Values estimated by a neural network for real and hypothetical materials

Formula  Space group  Theory  Result
Nd₅Co₂Tl  I4/mcm  ML-r2SCAN, quasi-harmonic to first order  r2SCAN-calculated average linear thermal expansivity at T = 300 K 15.2 ppm/°C
Ca₃PdAs₂  Pnma  ML-r2SCAN, quasi-harmonic to first order  r2SCAN-calculated average linear thermal expansivity at T = 300 K 15.3 ppm/°C
LaRuC₂  Cmmm  ML-r2SCAN, quasi-harmonic to first order  r2SCAN-calculated average linear thermal expansivity at T = 300 K 7.0 ppm/°C
Ca₃MgS₄  Imm2  ML-r2SCAN  average linear thermal expansivity at T = 300 K 13.1 ppm/°C
CdTe  F-43m  ML-r2SCAN+rVV10  average linear thermal expansivity at T = 300 K 4.2 ppm/°C
AcHO  P4/nmm  ML-r2SCAN, quasi-harmonic to first order  r2SCAN-calculated average linear thermal expansivity at T = 300 K 10.7 ppm/°C
Cu₁₃I₃  Amm2  ML-r2SCAN, quasi-harmonic to first order  r2SCAN-calculated average linear thermal expansivity at T = 300 K 21.9 ppm/°C
Ru₂AlAs  P4/mmm  ML-r2SCAN, quasi-harmonic to first order  r2SCAN-calculated average linear thermal expansivity at T = 300 K 9.9 ppm/°C